Surrogate-model predictions

## trigonal CaCd2P2 (0001)/rhombohedral Ga2O3 (0001) interface
ML-predicted r²SCAN+rVV10 results
interface separation energy: 1.14 J/m²

## cubic CoAl (110)/cubic ScSe (100) interface
ML-predicted r²SCAN+rVV10 results
interface separation energy: 1.89 J/m²

## bcc Ta (110)/monoclinic Y2SiO5 (20-1) interface
ML-predicted r²SCAN+rVV10 results
remark: this method failed a lab check: work of separation
interface separation energy: 1.75 J/m²

## hexagonal Ru7B3 (10-10)/hexagonal LiO (10-10) interface
ML-predicted r²SCAN+rVV10 results
remark: this method failed a lab check: work of separation
interface separation energy: 2.37 J/m²

## CdF2 (110) (fluorite structure) with a Ce (111) overlayer
ML-predicted r²SCAN+rVV10 results
remark: this method failed a lab check: a work of adhesion's change between two substrates
work of interfacial separation per unit area: 3 J/m²

## orthorhombic K2PtS2 (001)/pyrochlore Ca2Ta2O7 (110) interface
ML-predicted r²SCAN+rVV10 results
interface separation energy: 0.53 J/m²

## P63/mmc Zn(0001) on R-3c InF3(0001)
ML-predicted r²SCAN+rVV10 results
remark: this method failed a lab check: work of separation
interface separation energy: 0.69 J/m²

## hexagonal Pd2Si (11-21)/tetragonal TaO2 (101) interface
ML-predicted r²SCAN+rVV10 results
interface separation energy: 2.04 J/m²

## cubic MgAg (100)/hexagonal LaZn5 (10-10) interface
ML-predicted r²SCAN+rVV10 results
interface separation energy: 2.26 J/m²

## R-3m PtCoO2(11-20) on R-3m MgCN2(01-12)
ML-predicted r²SCAN+rVV10 results
remark: this method failed a lab check: work of separation
interface separation energy: 1.22 J/m²

## hexagonal LaZn5 (10-10)/cubic AlAs (100) interface
ML-predicted r²SCAN+rVV10 results
remark: this method failed a lab check: work of separation
interface separation energy: 2.1 J/m²

## Im-3m Ra(110) on I-42m V3S(110)
ML-predicted r²SCAN+rVV10 results
interface separation energy: 1.34 J/m²